{"formula": "hexagonal ruthenium", "sg": "P6₃/mmc", "case": "single zirconium impurity atom", "xc": "ML-r²SCAN", "enthalpy of solution from the pure element [eV]": -0.3}
{"formula": "cubic copper", "sg": "Im-3m", "case": "single molybdenum impurity atom", "xc": "ML-r²SCAN", "enthalpy of solution from the pure element [eV]": 2.0}
{"formula": "cubic manganese", "sg": "P4₁32", "case": "single magnesium impurity atom", "xc": "ML-r²SCAN", "enthalpy of solution from the pure element [eV]": 0.4}
{"formula": "cubic tantalum", "sg": "Im-3m", "case": "single gold impurity atom", "xc": "ML-r²SCAN", "enthalpy of solution from the pure element [eV]": -0.4}